Crystal & Method & Remark & Interfacial work of separation [J/m^2] \\
\hline
Im-3m W(110) with an I4/mcm Ni$_2$B(110) overlayer & ML-r²SCAN+rVV10 & this method failed a lab check & 5.25 \\
R-3m Sb(0001) on F-43m ZnSe(100) & ML-r²SCAN+rVV10 & this method failed a lab check & 0.39 \\
F-43m GaSb(110) with a Pnma GdScO$_3$(100) overlayer & ML-r²SCAN+rVV10 & this method failed a lab check & 0.81 \\
Pnma CaZrO$_3$(010) with an Imma Zn$_2$SnO$_4$(010) [spinel (110)] overlayer & ML-r²SCAN+rVV10 & this method failed a lab check & 2.33 \\
Fm-3m SrO(100) on P6/mmm YGa2(10-11) & ML-r²SCAN+rVV10 & this method failed a lab check & 0.89 \\
Fm-3m Ca(111) on F-43m GaN(100) & ML-r²SCAN+rVV10 & this method failed a lab check & 3.71 \\
Fm-3m K$_2$Se(111) with a R-3m Sb$_2$Te$_3$(0001) overlayer & ML-r²SCAN+rVV10 & this method failed a lab check & 0.22 \\
P6$_3$/mmc AuSn(10-11) with a P4/mmm MnGa(101) overlayer & ML-r²SCAN+rVV10 & this method failed a lab check & 2.04 \\
P-1 HfZrO$_4$(001) [baddeleyite (001)] with a Cmcm LaRh(010) overlayer & ML-r²SCAN+rVV10 & this method failed a lab check & 1.61 \\
Fm-3m ZrN(100) with a Pm-3n Mo$_3$Ge(100) overlayer & ML-r²SCAN+rVV10 & this method failed a lab check & 2.77 \\
I41/a ZrGeO4(001) on P41212 SiO2(100) & ML-r²SCAN+rVV10 & this method failed a lab check & 2.49 \\
Fd-3m Si(100) with a Fd-3m TiW(100) [bcc (100)] overlayer, lattice match 4 & ML-r²SCAN+rVV10 & this method failed a lab check & 4.03 \\
P6$_3$/mmc GaN(0001) with a Fm-3m LiCl(100) overlayer & ML-r²SCAN+rVV10 & this method failed a lab check & 0.40 \\
Ima2 Ba$_2$In$_2$O$_5$(100) with a P6$_3$mc GaN(10-10) overlayer & ML-r²SCAN+rVV10 & this method failed a lab check & 2.24 \\
Fm-3m NaCl(100) with an Im-3m Ta(110) overlayer & ML-r²SCAN+rVV10 & this method failed a lab check & 0.42 \\
P63/mcm Hf5Si3(0001) on I4/mmm In(110) & ML-r²SCAN+rVV10 & this method failed a lab check & 2.52 \\
P-3m1 BaMg2P2(10-11) on P-4m2 CdZnTe2(100) [zincblende (110)] & ML-r²SCAN+rVV10 & this method failed a lab check & 0.45 \\
P2$_1$ Te$_2$O$_5$(100) with a Fm-3m ZrO$_2$(110) overlayer, lattice match 2 & ML-r²SCAN+rVV10 & this method failed a lab check & 1.28 \\
Pnma Co$_2$Si(001) with a P6$_3$/mcm Ti$_5$Si$_3$(0001) overlayer & ML-r²SCAN+rVV10 & this method failed a lab check & 4.54 \\
P6$_3$/mmc MoTe$_2$(0001) with a P-3m1 PdTe$_2$(0001) overlayer, lattice match 2 & ML-r²SCAN+rVV10 & this method failed a lab check & 0.35 \\
Fm-3m NaBr(100) with a P-3m1 TiTe$_2$(0001) overlayer & ML-r²SCAN+rVV10 & this method failed a lab check & 0.23 \\
Pmmn Cu$_3$Al(100) with a Fd-3m HfMo$_2$(100) overlayer & ML-r²SCAN+rVV10 & this method failed a lab check & 3.78 \\
P6$_3$/mmc SrAgP(10-14) with a Fm-3m NbN(100) overlayer & ML-r²SCAN+rVV10 & this method failed a lab check & 1.14 \\
F-43m GaAs(110) with an Im-3m Nb(110) overlayer, lattice match 2 & ML-r²SCAN+rVV10 & this method failed a lab check & 2.66 \\
Pnma MoO$_3$(100) with a Pm-3m Ni$_3$Ge(110) overlayer & ML-r²SCAN+rVV10 & this method failed a lab check & 1.70 \\
C2/m Ni$_3$Sn$_4$(20-1) with a Pm-3m TmMg(110) overlayer & ML-r²SCAN+rVV10 & this method failed a lab check & 2.54 \\
P4/mcc NbTe$_4$(110) with a P-3m1 MgBr$_2$(0001) overlayer, lattice match 2 & ML-r²SCAN+rVV10 & this method failed a lab check & 0.19 \\
F-43m BAs(110) with a Pa-3 SrN$_2$O$_6$(110) overlayer & ML-r²SCAN+rVV10 & this method failed a lab check & 0.51 \\
R-3m Bi$_2$Te$_2$S(0001) with a Fm-3m Cu(110) overlayer & ML-r²SCAN+rVV10 & this method failed a lab check & 1.12 \\
P6$_3$/mmc MnBi(10-10) with a F-43m GaN(110) overlayer & ML-r²SCAN+rVV10 & this method failed a lab check & 1.13 \\
P4$_2$/mnm RuIn$_3$(101) with a Fm-3m Ag(111) overlayer & ML-r²SCAN+rVV10 & this method failed a lab check & 1.90 \\
Pna2$_1$ MgGeN$_2$(010) with a P4/nmm BiOCl(001) overlayer & ML-r²SCAN+rVV10 & this method failed a lab check & 0.47 \\